Neural-network predictions (not first-principles results).

1. Ga6CoIr2Ru12Rh3 (space group P4/mmm): ML-r²SCAN logarithmic volume derivative of the magnetic moment 2.04